About these data: all values are estimated by a machine-learned model of the named method and are neither calculated nor measured. Some random noise has been added.

Going by ML-hybrid DFT (HSE06), the E_bind (> 0 is attractive) for neutral defects for the H_Ge–Hf_Ge center in zincblende SiGe (alloy with ordered site occupancy) should be about 1.75 eV.
The ML-hybrid DFT (HSE06) result for the binding energy E_b for neutral defects (> 0 is attractive) of S on Si's site next to interstitial Ti in diamond cubic Si (Fd-3m) is 1.4 eV.
Method: ML-hybrid DFT (HSE06); property: stepwise interstitial binding energy; structure: a vacancy decorated with two Be on adjacent substitutional sites in diamond cubic silicon (Fd-3m) after capturing interstitial Al (remark: all defects neutral); value: 4.1 eV.
With the ML-hybrid DFT (HSE06) functional, the binding energy E$_{b}$ for neutral defects (positive means attraction) for Ga on Si's site next to vanadium on Si's site in zinc-blende SiGe (F-43m, an ordered alloy) works out to 1.26 eV.
The ML-hybrid DFT (HSE06) number for the association energy for neutral pair from neutral constituents (> 0 is attractive) of the F<sub>Ge</sub>–Ag<sub>Ge</sub> pair in zinc-blende SiGe (long-range-ordered alloy) is about 1.9 eV.
Our ML-hybrid DFT (HSE06) estimate of the sequential binding energy (energy with which the preformed neutral cluster holds one further neutral interstitial) for one Cr atom in an interstitial position held at a cluster of two S substituted next to a vacancy in α-germanium is 2.7 eV.
The ML-hybrid DFT (HSE06) functional places the overall binding energy for a vacancy whose nearest neighbours include two Zn and one S in diamond-cubic germanium (remark: all defects neutral) at about 4.12 eV.
For the capture energy (drop in energy on adding one neutral interstitial to the neutral cluster) for diamond cubic elemental silicon containing the Zn_i defect attached to a vacancy whose nearest neighbours include two Se, the ML-hybrid DFT (HSE06) value is 3.53 eV.
If ML-hybrid DFT (HSE06) is used for substitutional Zn on the Si site next to substitutional La on the Si site in zinc-blende SiGe (ordered arrangement of the alloy atoms), the resulting complex binding energy for neutral pair from neutral constituents (energy cost of separating the pair) is 1.04 eV.
For a system consisting of an interstitial Zn atom added to the vacancy-centred Ga2V cluster in Si, the ML-hybrid DFT (HSE06) trapping energy (energy released when the neutral cluster binds one more neutral interstitial) is 3.7 eV.
The overall binding energy for the vacancy-centred P2BeV cluster in α-Ge (remark: all defects neutral), according to ML-hybrid DFT (HSE06), is 3.23 eV.
Note on the defect in Si-I made by adding interstitial Cu to the Te2V complex (remark: all defects neutral): binding energy of the added interstitial with ML-hybrid DFT (HSE06) is 2.75 eV.
Within ML-hybrid DFT (HSE06), the complex binding energy (positive = bound) for neutral pair from neutral constituents for Cd on Si's site next to interstitial Sc in diamond cubic Si (Fd-3m) comes to about 2.1 eV.
